Machine-learning estimates, not calculations

| Compound | Functional | Remark | Result |
|---|---|---|---|
| TiAl(101) on Rh(111) | ML-estimated r2SCAN+rVV10 | - | interface separation energy 5.37 J/m2 |
| Ag2F(01-11) on InGaSb2(100) [zincblende (110)] | ML-estimated r2SCAN+rVV10 | this method failed a lab check: work of separation | interface separation energy 1.24 J/m2 |
| Ru(0001)/Sr2TiO4(001) | ML-estimated r2SCAN+rVV10 | this method failed a lab check: a work of adhesion's change between two substrates | work of interfacial separation per unit area 1.01 J/m2 |
| Pd3Sn(110) on InN(11-20) | ML-estimated r2SCAN+rVV10 | this method failed a lab check: work of separation | interface separation energy 2.09 J/m2 |